Compound, Space group, Case, Functional, Lattice thermal diffusivity αL [mm²/s]
Cs4LaSm2YS8, P21/c, at 300 K, ML-r2SCAN+rVV10, 1.38
Cu4Ge2Se15, P-1, at 300 K, ML-r2SCAN+rVV10, 0.54
monoclinic Ta2MgPu2Cs2O13, "P2_1/c, no. 14", absolute temperature 300 K, ML-r2SCAN+U, 0.72
orthorhombic CoBiBa2O5, "Pnma, no. 62", absolute temperature 300 K, ML-r2SCAN+U, 0.99
rhombohedral RbNi2BO3Cl2, "R32, no. 155", absolute temperature 300 K, ML-DFT (r2SCAN), 1.22
hexagonal GaNiDy3Se7, "P6_3, no. 173", absolute temperature 300 K, ML-DFT (r2SCAN), 0.62
RaMg2Mn2HgTe6, P1, at 300 K, ML-r2SCAN+rVV10, 0.383
monoclinic ordered Ba0.5Ca0.5TiGeO5, "P2_1, no. 4", absolute temperature 300 K, ML-DFT (r2SCAN), 1.25
cubic Bi2SrO4, "Fd-3m, no. 227", absolute temperature 300 K, ML-DFT (r2SCAN), 1.55
Sr9W4O21, R-3c, at 300 K, ML-DFT (r2SCAN), 0.59
triclinic RuCuH6, "P-1, no. 2", absolute temperature 300 K, ML-DFT (r2SCAN), 2.48
monoclinic Cd3SeS2, "Cc, no. 9", absolute temperature 300 K, ML-DFT (r2SCAN), 3.91
Mn3FeO3F6, P-1, at 300 K, ML-r2SCAN+U, 1.84
orthorhombic Ac2CaO4, "Pnma, no. 62", absolute temperature 300 K, ML-DFT (r2SCAN), 0.81
orthorhombic PdGe2O6, "Pnnm, no. 58", absolute temperature 300 K, ML-r2SCAN+U, 12.1
monoclinic Ga2BeSr5As18, "C2/m, no. 12", absolute temperature 300 K, ML-r2SCAN+rVV10, 0.65
YLu3Ag4O8, I4/mmm, at 300 K, ML-DFT (r2SCAN), 2.43
orthorhombic MoMg2SrN4, "Pmn2_1, no. 31", absolute temperature 300 K, ML-DFT (r2SCAN), 4.2
orthorhombic Be7K2Si2Cl2O17, "Aea2, no. 41", absolute temperature 300 K, ML-DFT (r2SCAN), 1.01
orthorhombic GaCdON, "Pca2_1, no. 29", absolute temperature 300 K, ML-DFT (r2SCAN), 6.3
orthorhombic Fe2Ba2GeO7, "P2_12_12_1, no. 19", absolute temperature 300 K, ML-r2SCAN+U, 0.87
monoclinic AuLi5O4, "C2/m, no. 12", absolute temperature 300 K, ML-DFT (r2SCAN), 2.57
orthorhombic LaAgSe2, "P2_12_12_1, no. 19", absolute temperature 300 K, ML-DFT (r2SCAN), 0.45
monoclinic TiSrSiO5, "P2_1/c, no. 14", absolute temperature 300 K, ML-DFT (r2SCAN), 1.60